Compound; Symmetry; Theory; Remark; Estimated band gap [eV]
MoGe3P5; P-1, #2; ML-HSE06; -; 0.47
Na2Se2 (disodium diselenide); P6_3/mmc, #194; ML-HSE06; -; 1.40
Ga2SbCl8; C2/m, #12; ML-HSE06; -; 1.95
GaCdLiO3; R-3m, #166; ML-HSE06; -; 2.92
Nb7Ti3Hf3Sb3As4; I4/mmm, #139; ML-HSE06; -; 0.00
NbTaSi2N6; C2/c, #15; ML-HSE06; -; 2.20
SnInLiGeN4; C2/c, #15; ML-HSE06; -; 2.21
KCsC2; Pnma, #62; ML-HSE06; -; 4.77
Pb6Bi10In3Th4Sr2F5; P4_2/mcm, #132; ML-HSE06; -; 0.00
SnIn2HgAs4; I-42m, #121; ML-HSE06+D3; -; 0.00
KMnCl3 (potassium manganese trichloride); Pnma, #62; ML-HSE06 with spin-orbit coupling; -; 5.37
Ho2Se3O12; Pbcn, #60; ML-HSE06; 4f levels left out; 6.27
LiAl3As2Se2; P-4m2; ML-GW (G0W0 from HSE06); -; 3.26
Rb8FBr3Cl4; R-3m, #166; ML-HSE06; -; 5.70
NiMn4Mg11O18; P-3m1, #164; ML-HSE06; -; 2.17
Lu6Sr8Si4As14N7; C2/m, #12; ML-HSE06; -; 0.00
NbAg2SbO6; R3, #146; ML-HSE06; -; 2.74
MoCr2MgN6; Cmcm, #63; ML-HSE06; -; 0.19
YMn2BiO8Sc2; Pc, #7; ML-HSE06; -; 3.08
AlCdSiAs3; Cm, #8; ML-HSE06; -; 1.08
Cu2CaSrF8; I-4, #82; ML-HSE06; -; 5.37
IrCoAsO6; P-31c, #163; ML-HSE06; -; 0.69
Cd4MgCa5O10; P2_12_12_1, #19; ML-HSE06; -; 3.01
C13H14ClN; P2_1, #4; ML-HSE06; -; 4.37